Machine-learning estimates, not calculations

baddeleyite (zirconium dioxide), B(Zr)–Sc(Zr) center
functional: ML-HSE06 hybrid DFT
binding energy (positive if they attract) (B_Zr(+1) + Sc_Zr(0) → B_Zr–Sc_Zr(+1)): 1.13 eV

ZB gallium arsenide, Se(As)–Zr(Ga) center
functional: surrogate HSE06 hybrid DFT
binding energy (positive if they attract) (Fermi level at mid-gap): -0.33 eV